# Machine-learning estimates for materials that may not exist

GeBPN4 (R3, no. 146) was studied in ML-HSE, where its estimated band gap equals 5.25 eV.
Within an ML model of the study of a defect (r²SCAN, against HSE06's band edges), a H interstitial defect (H(i)) in Sc2Ga7Sb8WN3 (P2_1/c, no. 14) (remark: further charges may be stable) is found to have a formation energy of the defect with the Fermi level at mid-gap, under growth conditions that favour it of 1.06 eV.
BaF2(111) [Fm-3m] on a Ge(110) [Fd-3m] substrate was studied in ML-r²SCAN+rVV10 with HSE06 band edges, where its band offset VBM(BaF2) − VBM(Ge) equals -5.87 eV.
A C substitutional on O (C(O)) in Y3ScO6 (R-3, no. 148) was studied in ML-HSE (remark: further charges may be stable), where its ε(1-/0) − Ev equals 3.47 eV.